Rough figures, taken from calculations and perturbed at random

formula	space group	system	theory	remark	result
CdTe	-	As interstitial in charge state -1, zinc-blende	approximate r2SCAN	-	migration barrier (in all three dimensions) 0.83 eV
Ag	-	Ag-site In with an adjacent Ag vacancy, fcc	approximate r2SCAN	-	migration energy (in all three dimensions) 0.76 eV
BAs	F-43m	Fe on B moving with a neighbouring V_B in the -3 charge state, zinc-blende, unpaired electrons: 1	approximate HSE06	If the spin changes on the way, to 3 unpaired electrons, the barrier in r2SCAN could be as low as 2.51 eV; In HSE06 the form with 3 unpaired electrons is 0.38 eV lower, and its own barrier is 2.86 eV; In r2SCAN, in the smaller cell, this record's own spin lies at only 2.30 eV at the highest saddle of the path with 3 unpaired electrons	long-range migration barrier (in all three dimensions) 3.18 eV
Cu	-	Cu-site Au with an adjacent Cu vacancy, fcc	approximate r2SCAN	-	long-range migration barrier (in all three dimensions) 0.72 eV
YOF	R-3m	Sn atom at an interstitial site, q = +4, rhombohedral	approximate HSE06	The r2SCAN search in the smaller supercell gave a path whose top lies 0.7 eV above this path's highest saddle in that same cell; In r2SCAN a form with the displaced host atom further from the guest, or the host further rearranged, lies up to 0.1 eV below the lowest compact form; In r2SCAN the search met a form with two or more host atoms on other elements' sites, 3.7 eV under the path's top; The r2SCAN search in 96 sites also met a path whose top is at only about 2.3 eV; The lowest form's or the saddle's largest moves, in the smaller cell and then in HSE06, add up to over 0.8 Å, so HSE06's value is less sure	long-range migration barrier (within the (0 0 1) plane) 2.88 eV
zinc-blende ZnS	-	Si on interstitial sites in the +4 charge state	approximate r2SCAN	In r2SCAN a form with the displaced host atom further from the guest, or the host further rearranged, lies up to 0.5 eV below the lowest compact form	long-range migration barrier (in all three dimensions) 1.6 eV
GaSb	F-43m	B on interstitial sites carrying total charge +1, zinc-blende	approximate HSE06	-	activation energy for migration (in all three dimensions) 0.58 eV
InGaZnO4	P2/m	beryllium migration by the interstitial mechanism, ordered crystalline, charge +2	approximate r2SCAN	-	migration barrier (along [0 1 0]) 1.23 eV
zinc-blende AlAs	-	interstitially diffusing B carrying total charge -1	approximate HSE06	-	hopping barrier for long-range diffusion (in all three dimensions) 0.77 eV
α-quartz SiO2	-	interstitial Hf in charge state +4	approximate r2SCAN	r2SCAN's barrier changed by +0.37 eV from the smaller supercell to the larger, so it may not be converged in the cell's size	long-range migration barrier (along [0 0 1]) 1.16 eV
bixbyite Y2O3	-	+3 state of diffusing Mn interstitials, unpaired electrons: 4	approximate r2SCAN	r2SCAN's barrier changed by -0.33 eV from the smaller supercell to the larger, so it may not be converged in the cell's size	rate-limiting migration barrier (in all three dimensions) 0.45 eV
HfSiO4	I41/amd	N_O-V_O pair, q = +1, zircon-type	approximate r2SCAN	In r2SCAN a form with the empty site further from the guest, or the host further rearranged, lies up to 0.4 eV below the lowest compact form	migration barrier (along [1 0 0]) 2.38 eV
LaAlO3	-	B on interstitial sites in charge state +3, rhombohedral	approximate r2SCAN	-	migration barrier (within the (0 0 1) plane) 1.59 eV
MgO	Fm-3m	mobile interstitial Fe carrying total charge +2, rock-salt, unpaired electrons: 4	approximate r2SCAN	-	migration barrier (in all three dimensions) 0.18 eV